Estimates for ideal, clean interfaces

compound, theory, remark, interfacial work of separation [J/m2]
tetragonal BaO2 (001) with a rhombohedral SrCN2 (11-20) overlayer, estimated r²SCAN+rVV10, -, 0.62
rhombohedral NaErS2 (10-14) with a cubic YAg (110) overlayer, estimated r²SCAN+rVV10, this method failed a lab check: work of separation, 1.23
R-3m PdCoO2(0001) on R-3c Ti2O3(0001), estimated r²SCAN+rVV10, -, 4.84
Fm-3m Cs2TeCl6(110) on Fm-3m Cs2PbCl6(110), estimated r²SCAN+rVV10, -, 0.3
Fd-3m Ti2C(110) on Pm-3m FeCo(110), estimated r²SCAN+rVV10, -, 3.5
Y (0001)/SiO2 (100) (rutile structure) interface, estimated r²SCAN+rVV10, this method failed a lab check: a work of adhesion's change between two substrates, 1.79
cubic PrMg (100) with a cubic La (100) overlayer, estimated r²SCAN+rVV10, -, 1.57
Fm-3m Pt(111) on Immm Nb3B4(101), estimated r²SCAN+rVV10, -, 5.23
hexagonal Ti2AlN (0001) with a tetragonal Hf2Ge (112) overlayer, estimated r²SCAN+rVV10, -, 3.9
W (110) (Im-3m) with a hexagonal Cr2AlC (10-10) overlayer, estimated r²SCAN+rVV10, -, 3.73
cubic NdCd (100) with a cubic TbMg (111) overlayer, estimated r²SCAN+rVV10, -, 1.9
hexagonal MgTe (10-10) with a hexagonal TlInS2 (0001) overlayer, estimated r²SCAN+rVV10, -, 0.24